Surrogate-model predictions for real and hypothetical materials (not calculations).

Compound  Symmetry  System  Method  Remark  Result
MgPdPt2O6  Cmmm  Fe on Mg's site  ML-r2SCAN with HSE06 band edges  further charges may be stable  charge-state transition level (+/0) referenced to the VBM 0.9 eV
La3MgPt  C2/m  interchange of one Pt atom and one Mg atom, charge: 0  ML-r²SCAN  -  ΔE for site exchange of a nearby atom pair 0.6 eV
ordered Cs0.5K0.5F  P-1  -  ML-r²SCAN  -  predicted bandgap 6.5 eV
K2AuBi  Cmme  -  ML-HSE06  -  predicted bandgap 1.4 eV
Sr2CuPdC8N8  P-1  -  ML-r2SCAN+rVV10  without LO-TO splitting  highest optical phonon frequency at Γ 2308 cm-1
SrCuIn5  P4/nmm  (1 0 1)-oriented surface  ML-r²SCAN  -  electron work function 3.4 eV
HfWO5  P-1  -  ML-r2SCAN and HSE06  -  static dielectric constant κ 20
MnCr3Pd4N  C2/m  -  ML-r²SCAN  -  formation enthalpy -0.3 eV/atom
SrLaAsS  R3m  As vacancy, in the growth that favours it most  ML-r2SCAN+rVV10 with HSE06 band edges  further charges may be stable  defect formation energy at mid-gap -0.5 eV
Li29MgCdO(CN2)15(NH2)  P1  -  ML-HSE06  -  predicted bandgap 4.7 eV
fcc Cu(111)/tetragonal BaHfN2(001) interface  -  -  ML-r2SCAN+rVV10 with HSE06 band edges  this method failed a lab check  φBn 1.7 eV
cubic NaCl(110)/half-Heusler TmNiSb(110) interface, lattice match 2  -  -  ML-r2SCAN+rVV10 with HSE06 band edges  4f levels left out  VBO (film − the substrate) -5.4 eV
non-crystalline Ta-Bi-Ba-O (cation ratio Ta:Bi:Ba = 82:12:6)  -  -  ML-r2SCAN with HSE06's shift  a learned potential made the glass; this method failed a lab check  predicted Eg (Tauc) 4.5 eV
Hf3Be gate on a-HfO2  -  -  ML-r²SCAN  a learned potential made the glass; this method failed a lab check  effective metal work function 3.5 eV
amorphous Ge40Ga13S47  -  -  ML-r2SCAN+D3  a learned potential made the glass  energy of formation -0.3 eV/atom
C16H10CuN12  P-1  -  ML-r2SCAN and r2SCAN+rVV10  -  static dielectric constant κ 4.1
Ca2Cu4ZnV3  P-4m2  -  ML-r²SCAN  -  formation enthalpy 0.0 eV/atom
non-crystalline Sc-Zr-Al-P-O (cation ratio Sc:Zr:Al:P = 35:29:18:18)  -  -  ML-r2SCAN+rVV10  a learned potential made the glass  formation energy E_f -3.4 eV/atom
ReB2 on top of Ge(001)  -  -  ML-r²SCAN  -  interfacial energy per unit area (γ_int) 2.7 J/m2
AlGaAs (81.25% Al)/GaAs on AlP0.3125Sb0.6875(110)  -  -  ML-HSE06 + SOC  this method failed a lab check  VBO (first layer − the second layer) -0.4 eV
CrAsS4 bilayer  -  -  ML-r2SCAN+rVV10  this method failed a lab check  work of adhesion 0.26 J/m2
1L ZrSe3 supported on Pb(110)  -  -  ML-r2SCAN+rVV10  -  unrelaxed interfacial cleavage energy 0.8 J/m2
ZnF2 (zinc fluoride)  P42/mnm  F_i diffusion, ion charge: -1, path: the easiest  ML-HSE06 on a learned potential's paths  -  Em 0.1 eV
non-crystalline Ge-Se-Ba-P (26 at.% Se, 16 at.% Ba and 10 at.% P, balance Ge)  -  -  ML-r²SCAN  a learned potential made the glass  ε(0) 22
InAlAs (93.75% In)/In0.625Al0.25Ga0.125As0.75Sb0.25 on GaSb(001)  -  -  ML-HSE06 + SOC  this method failed a lab check  CBO (second layer − the first layer) 0.3 eV
PtHfO4  P2/m  -  ML-r²SCAN  -  r2SCAN-BTE orientationally averaged lattice thermal conductivity at 300 K in the isotopically pure limit 23 W/(m K)
C13H17NO  P21  -  ML-r2SCAN+rVV10  -  bulk elastic modulus 11 GPa
NaMg2GaS4  I-42m  interchange of one Na atom and one Mg atom, charge: 0  ML-r²SCAN  -  ΔE for site exchange of a nearby atom pair 0.9 eV
non-crystalline C:H (24 at.% H, mass density 3.081 g cm⁻³)  -  -  ML-r2SCAN+rVV10  a learned potential made the glass  elastic modulus 671 GPa
Ta2MnCr2FeSe2O2  Cm  -  ML-HSE06  -  predicted bandgap 0.0 eV
amorphous SiO2/HfO2 with a mixed-oxide dipole layer (50% B, 50% Tc)  -  -  ML-r²SCAN  a learned potential made the glass; this method failed a lab check; the HfO2 is largely crystalline  gate threshold voltage shift -0.25 V
Ni(111) deposited on WSi2(001) (molybdenum disilicide type)  -  -  ML-r2SCAN+rVV10  this method failed a lab check  interfacial work of separation 4.5 J/m2